Machine-learning estimates, not calculations

surrogate DFT (r2SCAN) gives I migration by the interstitial mechanism in GaN (P63mc) (wurtzite, charge -1) a migration barrier of 1.33 eV. surrogate hybrid DFT (HSE06) predicts that interstitial Li next to interstitial vanadium (V, which isn't a vacancy) in diamond cubic Si (Fd-3m) has an Eb for Li_i^{•} + vanadium_i^{×} -> (Li_i-vanadium_i)^{•} (> 0 is attractive) of 0.4 eV. estimated hybrid DFT (HSE06) predicts that the O–F complex (O_Si–F_N) in sinoite (disilicon dinitride oxide) has an Eb for F_N^{•} + O_Si^{×} -> (F_N-O_Si)^{•} (> 0 is attractive) of 4.02 eV. ML-hybrid DFT (HSE06) gives the Ni–Ti complex (Ni_i–Ti_Al) in wurtzite aluminum nitride (remark: shallow levels aren't counted) a (+/2+) double donor level above the valence band of 1.74 eV. ML-predicted DFT (r2SCAN) gives diffusion of O-site Se via O vacancies in hafnium oxide (HfO2) (P21/c, monoclinic) (monoclinic, 2+ charge state) a migration barrier of 2.72 eV. ML-predicted hybrid DFT (HSE06) gives the S–Be complex (S_O–Be_Zn) in B4 zinc oxide (remark: shallow levels aren't counted) a (2+/4+) transition level below the conduction band of 2.37 eV. surrogate hybrid DFT (HSE06) gives the Co–O complex (Co_i–O_Zr) in HZO (HfZrO4) (Pc, monoclinic) (ordered alloy) an Eb for EF at the CBM (> 0 is attractive) of 1.96 eV. ML-hybrid DFT (HSE06) predicts that the Ti–Be complex (Ti_B–Be_B) in hexagonal boron nitride has an Eb for Be_B′ + Ti_B^{•} -> (Be_B-Ti_B)^{×} (> 0 is attractive) of 1.31 eV.